Properties predicted by machine learning for real and hypothetical materials (not simulated directly)

When Ba3Sr2CaCd3Te9 [Cmcm, #63] is calculated with ML-r2SCAN+rVV10, the energy of formation is -1.54 eV per atom.
We ran ML-r2SCAN with HSE06 band edges on interstitial Ba in Ba2In2O5 [Ima2] (in the growth that favours it most) (remark: further charges may be stable) and found that its formation energy with Fermi level in mid gap is 1.54 eV.
When TiPdCu2Os [P21/m, #11] is calculated with ML-r2SCAN meta-GGA, the energy of formation is -0.24 eV per atom.
We ran ML-r2SCAN meta-GGA on CsZn2F5 [C2] and found that its estimated band gap is 4.67 eV.
When Ca6Cr2GaW3O18 [R-3m, #166] (at a temperature of 300 K) is calculated with ML-r2SCAN+U, the isotopically pure lattice thermal conductivity is 4.6 W/(m K).
When Fe7B30 [Im-3m, #229] is calculated with ML-r2SCAN+rVV10, the bulk modulus is 248 GPa.
We ran ML-r2SCAN+U and HSE06 on Co2VO(P2O7) [P21/c, #14] and found that its static permittivity is 7.3.
When In solute in hcp Co at 650 K is calculated with ML-r2SCAN meta-GGA, the free energy of segregation to grain boundaries is -0.59 eV.
When a Mg monovacancy in CuMg2GaS4 [I-42m, #121] is calculated with ML-HSE06 hybrid DFT (remark: further charges may be stable), the transition level above valence band (+1/0) is 0.13 eV.
When amorphous Nb74Ge19B7 oxide is calculated with ML-r2SCAN with HSE06's shift (remark: a learned potential made the glass; this method failed a lab check), the estimated Tauc gap is 4.29 eV.
When a Se monovacancy in ordered Cd0.125Zn0.875Se [F-43m, #216] (growth conditions most conducive to defect formation) is calculated with ML-r2SCAN with HSE06 band edges (remark: further charges may be stable), the formation energy with Fermi level in mid gap is 1.57 eV.
We ran ML-r2SCAN meta-GGA on Y3AgGa3Sn2 [P-62m] and found that its plasma frequency is 3.61 eV.
We ran ML-r2SCAN meta-GGA on Mn dissolved in W at 550 K and found that its free energy of segregation to grain boundaries is -0.66 eV.
We ran ML-HSE06 + SOC on gallium nitride/MgZnO (37.5% Mg), coherently strained to (0001)-oriented GaN (remark: this method failed a lab check) and found that its electron barrier from the first layer into the second is 0.14 eV.
We ran ML-r2SCAN+rVV10 with HSE06 band edges on the P63/mmc niobium diselenide (0001)/C2/c strontium dialuminate (100) contact (remark: this method failed a lab check) and found that its electron barrier is 4.25 eV.
When the I4/mmm diplatinum silicide (101)/Amm2 barium titanate (010) contact is calculated with ML-r2SCAN+rVV10 with HSE06 band edges (remark: this method failed a lab check), the electron barrier is 0.42 eV.
We ran ML-r2SCAN meta-GGA on Sr2NbMoO6 [P4/mcc, #124] and found that its estimated band gap is 0.00 eV.
We ran ML-r2SCAN+rVV10 on a vanadium(110)/bismuth oxychloride (001) (matlockite structure) stack (remark: this method failed a lab check) and found that its work of separation is 1.19 J/m².
When the (Sr_Li + Li_Sr) defect complex in LiSrP3O9 [P-1, #2] (charge: 0) is calculated with ML-r2SCAN meta-GGA, the energy to exchange two nearby atoms is 1.59 eV.
When RbNa5F6 [C2/m, #12] is calculated with ML-r2SCAN meta-GGA, the hole mass is 8.3 m_e.
When C13H13IFNO6 [P-1, #2] is calculated with ML-r2SCAN+rVV10, the hole mass is 11.1 m_e.
When amorphous Sb16As11Ge7S66 is calculated with ML-r2SCAN+rVV10 (remark: a learned potential made the glass), the formation energy is -0.14 eV/atom.
We ran ML-r2SCAN+rVV10 on melt-quenched amorphous As53Sb10Te37 (remark: a learned potential made the glass) and found that its formation energy is 0.11 eV/atom.
When the (111) surface plane of ScPtCuSn [F-43m, #216] is calculated with ML-r2SCAN meta-GGA, the adsorption energy of H2O by r2SCAN is -0.82 eV.
We ran ML-r2SCAN meta-GGA on the (10-11) surface plane of Nb3SbTe3 [P63/m, #176] and found that its surface energy is 0.71 J/m².
We ran ML-r2SCAN+D4 on the (01-13) surface plane of dibarium nitride [P-3m1, #164] and found that its surface energy is 0.30 J/m².
We ran ML-r2SCAN meta-GGA on Sr2Cu2HfS5 [C2/m, #12] and found that its mean electron mass is 0.53 electron masses.
When Sc4GeP2Sb [P-6m2, #187] is calculated with ML-r2SCAN meta-GGA, the bulk modulus is 89 GPa.
We ran ML-r2SCAN meta-GGA on Nb3Cr on amorphous SiO2 (remark: a learned potential made the glass) and found that its unrelaxed work of separation is 2.20 J/m².
We ran ML-r2SCAN meta-GGA on AlTe6RhW3Au [Cmcm, #63] and found that its plasma frequency is 1.51 eV.
We ran ML-r2SCAN with HSE06 band edges on a Sb monovacancy in In7Ga6SbP14 [R3, #146] (remark: further charges may be stable) and found that its transition level above valence band (0/-1) is 0.37 eV.
We ran ML-HSE06 hybrid DFT on Sc2(TeO4)3 [C2/c] and found that its static permittivity is 12.4.